Estimates for ideal, clean interfaces

Crystal & Method & Remark & Ideal work of separation [J/m²] \\
\hline
orthorhombic LaGaO$_3$ (110) covered by hexagonal AlN (11$\bar{2}$0) & estimated r²SCAN+rVV10 & - & 2.28 \\
Fm-3m Cu(100) on Fm-3m CdF2(111) & estimated r²SCAN+rVV10 & this method failed a lab check: work of separation & 0.83 \\